Estimates for ideal, clean interfaces

* Fm-3m LiBr(100) on I-4 ZnGa2Te4(001): surrogate r2SCAN+rVV10 work per unit area to separate the interface into two free surfaces 0.3 J/m^2
* C2/m NbAs2(001) on I-42d AgGaTe2(101): surrogate r2SCAN+rVV10 (remark: this method failed a lab check: work of separation) work per unit area to separate the interface into two free surfaces 1.5 J/m^2